* monoclinic La3AsO3 (space group #12), (10-2) surface plane, from the bulk band edges: ML-DFT-r2SCAN electron affinity χ 1.75 eV
* AlCo6Cu15Ge7 (space group R-3m): ML-DFT-r2SCAN spin polarization ratio at the Fermi energy (absolute value) 0.8 %
* Zr2CrIn6Ga4Sn2 (space group Cm): ML-DFT-r2SCAN solar absorptance of an opaque sample 30.3 %
* monoclinic Ta2TiZn9Mo9 (space group #11): ML-DFT-r2SCAN vF,rms 3.17 ×10⁵ m/s
* triclinic Sr5Cd2Y5Cl (space group #2): ML-r2SCAN+rVV10 width of the hyperbolic frequency range 0.000 eV
* K14HgTe14Se28 (space group C2/m): ML-r2SCAN with spin–orbit coupling spin-splitting coefficient αVB 0.0000 eV Å
* MgHfSnO4 (space group Imma): ML-DFT-r2SCAN ionic dielectric constant 22.5
* tetragonal La4Y2Zr6AlIn11 (space group #139): ML-DFT-r2SCAN ħω of the lowest plasmon 12.9 eV